Estimates, from a fitted model

# ML-estimated modulus of elasticity [GPa]; ML-estimated energy of formation [eV/atom]; ML-estimated Debye temperature [K]
PtFe₃Ti₄: 172, -0.47, 380
Er₂CdGe₂ (P4/mbm, tetragonal): 128, -0.73, 280
Tb2Zr2O7: 231, -3.84, 520
Ti₀.₁₇Ta₀.₇₉V₀.₀₂₈₈Fe₀.₀₁₁₂C (Fm-3m, cubic): 507, -0.76, 620
SrZn₀.₉₇Co₀.₀₃F₄: 55, -3.41, 310
YCo4Pd (P6/mmm): 157, -0.27, 360
MoMn₂Ca₃O₉: 165, -2.66, 510
Au₀.₅₉Os₀.₄₁: 203, 0.33, 250
La₇Y₆: 43.9, -0.05, 170
La₂Co₁₅.₂₈Ti₁.₇₂: 134, -0.12, 330
CrPRu: 277, -0.57, 480
SiPNbO₃: 190, -2.39, 560
Ga₂Ti: 177, -0.44, 430
Al₀.₈Co₆.₃₂W₀.₈₀₉₆Mo₀.₀₇₀₄: 266, -0.09, 460
Ir₁₀Zr₃: 428, -0.76, 370
B₂SrIn₂O₇: 112, -2.53, 410